Neither calculated nor measured, every value below is a machine-learned model's estimate of what the named method would find. Some random noise has been added.

Estimated HSE06 | a cluster of one P and three S substituted next to a vacancy in silicon | overall cluster binding energy (all species neutral, positive when more stable than the fully separated parts) | about 9.9 eV
Estimated pair binding energy (energy of the isolated neutral defects minus that of the neutral pair) for the vanadium interstitial and B at a site normally held by Ge in adjacent positions in the SiGe, ordered as zinc blende (the real alloy is random) lattice (estimated HSE06): about 1.86 eV.
In this work, the neutral binding energy (referenced to the two isolated neutral defects, positive if pairing is favoured) for one Sc atom in place of a host Si atom and Al at an interstitial site side by side in silicon at the estimated HSE06 level is 2.39 eV.
If you need the neutral-state binding energy for a vacancy on the O sublattice with the Bi_O substitutional defect as its nearest neighbour in InGaZnO4 (P2/m), estimated HSE06 gives 1.6 eV.
Estimated HSE06 binding energy (drop in energy from two distant neutral defects to one neutral pair) for Ni on the Ti sublattice immediately neighbouring a vacancy on the O sublattice in anatase TiO2: 3.7 eV.
As for the Au(001)/rutile-type IrO2(110) boundary decorated with 1.11 ML of Mg (remark: this method has passed no lab check, and failed one on pairs that react), the work of separation after relaxation with estimated r2SCAN+rVV10 comes out at about 3.6 J/m².
Our estimated r2SCAN+rVV10 estimate of the relaxed separation energy per unit area for the Au(001)-on-rock salt-type NaCl(001) interface carrying 11.6 atoms/nm² of Cr (remark: this method failed a lab check: a work of adhesion's change between two substrates) is 0.6 J/m².
Method: estimated HSE06; property: pair binding energy; structure: the nearest-neighbour configuration of the Pt_i defect and Ag at a site normally held by Ge in Ge (Fd-3m) (remark: all defects neutral); value: 1.2 eV.
Applied to NbSi2 on Ge(110) with Mg substituting for Ge at the interface (remark: an idealized interface), estimated r2SCAN gives the interface segregation energy as about -1.1 eV.
